Estimates, from a fitted model

# ML-estimated band gap [eV]
InHgGa3S7: 2.8
Ba1.88Sr0.12SmInSe5: 2.3
copper diiodide (CuI2): 1.5
Zr2Lu2O7: 4.7
ZnRb6Te4: 2.7
CeSBr0.5O0.5: 2.2
GaN0.97C0.03: 3.3
Co0.5Ir0.5O2 [P42/mnm]: 0.71
ZnSrSeO: 3.1
AlGd4SbS9: 2.3
Ba0.66Ge0.34Se: 2.1
Ta4LiSb3O12: 2.2
Ga2Li2SiSe6: 3.1
Hg3Rb2S4: 2.6
Na2Sn2Hg2.4Zn0.6S8: 2.5
GaSb0.84As0.16: 0.64
RhRb3F6: 3.4
K0.2Na1.8MnGe2Se6 [I4/mcm]: 2.0
Cs2Si0.1Sn2.9HgS8: 2.6
CsHoCdS3: 3.2
Ni7NaV2DyO14: 2.3
K3Ta2As0.8P0.2Se11: 1.6
Bi3In4O10: 2.6
Rb3Nb7Se6O31: 3.5